Estimates, from a fitted model

Columns: ML-estimated bulk modulus B [gigapascals]; ML-estimated formation enthalpy [eV/atom]; ML-estimated linear thermal expansion coefficient [10⁻⁶/K]
CoH2MoO5 52, -1.52, 14.5
Co0.93Pt0.07Cr2O4 207, -2.10, 7.2
MgO2 (magnesium peroxide) 151, -2.08, 10.4
Cl12Hf 8.5, -0.92, 34.3
O2F (dioxygen monofluoride) 5.1, -0.03, 41.1
Cs2Ca(CO3)2 41.3, -2.24, 22.7
SrFe2Sb2 53, -0.42, 17.2
BaNi2As1.94N0.06 65, -0.71, 15.4
Y3GaSe6 62, -1.78, 11.6
Cu3Si (tricopper silicide) 145, -0.09, 17.2
Ca3TaNb7Bi2O26 124, -2.80, 6.8
Eu0.95Sr0.05Te 39.6, -1.96, 13.9
NaNiPS4 25.6, -0.69, 19.5
BaSb 31.4, -1.13, 15.8
Mg(BrO3)2 21.3, -0.62, 37.6
CoN2 (cobalt pernitride) 230, 0.24, 8.2
Cs0.83Fe1.72S0.02Se1.98 21.8, -0.75, 23.3
ScIr2C2In 191, -0.29, 7.4
Ce2AuAl8 87, -0.49, 12.8
Sr2CaTl2(CuO4)2 120, -1.79, 12.7
Rb3Eu2I7 13.7, -1.80, 30.3
SiAg 92, 0.09, 14.6
Ba2Sr(ErO3)2 100, -3.43, 11.2
Cs0.83Fe1.3588Sc0.3612Se2 29.9, -1.01, 21.3
KTe3As6 27.1, -0.20, 19.4
BaCrS4 32.9, -1.20, 13.4
P-1 Na4PtO4 55, -1.43, 23.6
K2NiH4(SO5)2 36.5, -1.59, 23.3
Mo0.85Ti0.15C 334, -0.31, 6.1
Ge0.14Sn0.86Te 36.5, -0.30, 18.6
LiBaCr4O8 144, -2.53, 10.1
La1.8Nd0.2C2.946 91, -0.35, 10.2